Surrogate-model predictions

Task: estimate the ML-estimated HSE06 result for a selenium dopant on a nitrogen site complexed with a nitrogen vacancy in AlN.
Answer: binding energy (positive if they attract) (Se_N(+1) + v_N(+1) → Se_N–v_N(+2)) -0.11 eV

Q: What does surrogate HSE06 give for Be on Si's site next to Sr on Si's site in beta-Si3N4 (P63/m)?
A: The binding energy (positive if they attract) (Be_Si(-2) + Sr_Si(-2) → Be_Si–Sr_Si(-4)) is -1.67 eV.

Task: estimate the estimated HSE06 result for a tungsten dopant on a hafnium site complexed with an interstitial nickel atom in m-HfO<sub>2</sub>.
Answer: binding energy (positive if they attract) (W_Hf(+1) + Ni_i(+1) → W_Hf–Ni_i(+2)) 0.2 eV

Q: What does ML-estimated HSE06 give for a vacancy of Si next to a vacancy of Si in HfSiO4 (I41/amd)?
A: The binding energy (positive if they attract) (v_Si(-1) + v_Si(-1) → v_Si–v_Si(-2)) is 0.81 eV.

Q: What does ML-predicted HSE06 give for a sulfur dopant on a carbon site complexed with a scandium dopant on a carbon site in 4H-SiC?
A: The binding energy (positive if they attract) (S_C(+1) + Sc_C(-1) → S_C–Sc_C(0)) is 0.65 eV.

Task: estimate the surrogate HSE06 result for a carbon dopant on a nitrogen site complexed with an interstitial sodium atom in GaN.
Answer: binding energy (positive if they attract) (between neutral defects) 3.06 eV

Q: What does ML-estimated HSE06 give for Sr on Ga's site next to interstitial O in β-Ga2O3 (C2/m)?
A: The binding energy (positive if they attract) (Sr_Ga(-1) + O_i(0) → Sr_Ga–O_i(-1)) is 0.48 eV.

Q: What does ML-predicted HSE06 give for a scandium dopant on an indium site complexed with an indium vacancy in InGaZnO<sub>4</sub> (P2/m, #10) (ordered alloy)?
A: The binding energy (positive if they attract) (Fermi level at the valence band's top) is 0.75 eV.

Q: What does ML-estimated HSE06 give for Ag on C's site next to interstitial Fe in C (Fd-3m)?
A: The binding energy (positive if they attract) (between neutral defects) is 5.91 eV.

Q: What does ML-predicted HSE06 give for an iron dopant on a zirconium site complexed with a zirconium vacancy in m-ZrO<sub>2</sub>?
A: The binding energy (positive if they attract) (Fermi level at the conduction band's bottom) is -1.2 eV.

Q: What does ML-predicted HSE06 give for a phosphorus dopant on an oxygen site complexed with a sulfur dopant on an oxygen site in bixbyite In<sub>2</sub>O<sub>3</sub>?
A: The binding energy (positive if they attract) (between neutral defects) is 0.54 eV.

Task: estimate the ML-predicted HSE06 result for a substitutional tellurium impurity complexed with a substitutional tellurium impurity in Ge.
Answer: binding energy (positive if they attract) (Te_Ge(+2) + Te_Ge(+2) + 2 e⁻ → Te_Ge–Te_Ge(+2)) -0.13 eV

Q: What does ML-HSE06 give for Zn on Hf's site next to a vacancy of Zr in HfZrO4 (Pc) (an ordered alloy)?
A: The binding energy (positive if they attract) (Fermi level at the host's own trapped hole's level) is 1.29 eV.

Q: What does ML-estimated HSE06 give for an interstitial chromium atom complexed with an interstitial manganese atom in corundum (Al<sub>2</sub>O<sub>3</sub>)?
A: The binding energy (positive if they attract) (Cr_i(+1) + Mn_i(+2) → Cr_i–Mn_i(+3)) is 0.06 eV.

Task: estimate the surrogate HSE06 result for an iodine dopant on a nitrogen site complexed with a potassium dopant on a boron site in h-BN.
Answer: binding energy (positive if they attract) (I_N(0) + K_B(-2) → I_N–K_B(-2)) 2.15 eV

Task: estimate the ML-estimated HSE06 result for a substitutional lanthanum impurity complexed with a silicon interstitial in Si.
Answer: binding energy (positive if they attract) (La_Si(+1) + Si_i(+2) → La_Si–Si_i(+3)) 1.4 eV

Q: What does estimated HSE06 give for a silicon vacancy complexed with an interstitial cobalt atom in sinoite (Si<sub>2</sub>N<sub>2</sub>O)?
A: The binding energy (positive if they attract) (Fermi level at the conduction band's bottom) is 1.68 eV.

Task: estimate the surrogate HSE06 result for Al on Ga's site next to Te on As's site in zinc-blende GaAs (F-43m).
Answer: binding energy (positive if they attract) (Al_Ga(0) + Te_As(+1) → Al_Ga–Te_As(+1)) -0.01 eV

Task: estimate the ML-HSE06 result for a titanium dopant on a magnesium site complexed with an interstitial manganese atom in MgO.
Answer: binding energy (positive if they attract) (Fermi level at mid-gap) 0.06 eV

Q: What does ML-predicted HSE06 give for gallium on the antimony site complexed with a magnesium dopant on a gallium site in GaSb?
A: The binding energy (positive if they attract) (Ga_Sb(0) + Mg_Ga(-1) + h⁺ → Ga_Sb–Mg_Ga(0)) is 0.42 eV.

Q: What does estimated HSE06 give for a niobium dopant on a germanium site complexed with an interstitial nitrogen atom in hexagonal GeO<sub>2</sub>?
A: The binding energy (positive if they attract) (Nb_Ge(0) + N_i(-1) → Nb_Ge–N_i(-1)) is 1.99 eV.

Task: estimate the estimated HSE06 result for a calcium dopant on a beryllium site complexed with a lanthanum dopant on a beryllium site in wurtzite BeO.
Answer: binding energy (positive if they attract) (Fermi level at mid-gap) 0.28 eV

Q: What does estimated HSE06 give for a beryllium dopant on a zinc site complexed with a gallium dopant on a zinc site in ZnO?
A: The binding energy (positive if they attract) (Be_Zn(0) + Ga_Zn(+1) → Be_Zn–Ga_Zn(+1)) is -0.01 eV.

Task: estimate the estimated HSE06 result for a scandium dopant on a tungsten site complexed with an interstitial potassium atom in 2H-WSe<sub>2</sub> (P6<sub>3</sub>/mmc, #194).
Answer: binding energy (positive if they attract) (Fermi level at mid-gap) 0.88 eV